{"compound": "Hf2ON2", "space_group": "P1", "method": "ML-r2SCAN, of the electrons alone, at long wavelengths", "optical anisotropy Δn": 0.139}
{"compound": "CaAg2TiSe4", "space_group": "I-42m", "method": "ML-HSE06", "optical anisotropy Δn": 0.064}
{"compound": "Rb2Ta2MnCo3S14", "space_group": "P21/c", "method": "ML-r2SCANh, of the electrons alone, at long wavelengths", "optical anisotropy Δn": 0.843}
{"compound": "Mg2ZnP2", "space_group": "P3m1", "method": "ML-r²SCAN", "optical anisotropy Δn": 0.085}
{"compound": "C6H12Cl2CaTe2", "space_group": "Cmc21", "method": "ML-HSE06", "optical anisotropy Δn": 0.206}
{"compound": "ordered CdS0.25Se0.75", "space_group": "R3m", "method": "ML-r2SCAN and r2SCAN+rVV10", "optical anisotropy Δn": 0.005}
{"compound": "MgRhF6", "space_group": "R-3", "method": "ML-HSE06", "optical anisotropy Δn": 0.015}
{"compound": "NaZnGeHO4", "space_group": "Ccc2", "method": "ML-r2SCAN, of the electrons alone, at long wavelengths", "optical anisotropy Δn": 0.038}
{"compound": "Ca3CoFeO6", "space_group": "C2/c", "method": "ML-HSE06", "optical anisotropy Δn": 0.176}
{"compound": "Rb2Ca3S4", "space_group": "C2/m", "method": "ML-r²SCAN", "optical anisotropy Δn": 0.038}
{"compound": "Cs3Nb3Bi2B2O15", "space_group": "Fmmm", "method": "ML-HSE06", "optical anisotropy Δn": 0.075}
{"compound": "K2Pa3NbSO10", "space_group": "R-3m", "method": "ML-r2SCAN and HSE06", "optical anisotropy Δn": 0.136}
{"compound": "LaRhSbO6", "space_group": "P312", "method": "ML-r2SCAN, of the electrons alone, at long wavelengths", "optical anisotropy Δn": 0.296}
{"compound": "LuInO3", "space_group": "Pnma", "method": "ML-HSE06", "optical anisotropy Δn": 0.040}
{"compound": "Sr2Pd2SeS", "space_group": "P213", "method": "ML-r²SCAN", "optical anisotropy Δn": 0.064}
{"compound": "Sr2Hf3O8", "space_group": "P21/c", "method": "ML-HSE06", "optical anisotropy Δn": 0.080}